According to ML-DFT-r2SCAN, MgBeS$_2$ (P-4m2) has a F$_{vib}$(1000 K) of -235 meV atom⁻¹.

At the ML-DFT-r2SCAN level, ZrPt$_3$Ge$_4$ (P6$_3$/m) shows a F$_{vib}$(1000 K) of -434 meV atom⁻¹.

According to ML-DFT-r2SCAN, ordered Cd$_{0.5}$Zn$_{0.5}$S (I-42d) has a F$_{vib}$(1000 K) of -382 meV atom⁻¹.

According to ML-DFT-r2SCAN, lithium lanthanum polyphosphate (C2/c) has a F$_{vib}$(1000 K) of -141 meV atom⁻¹.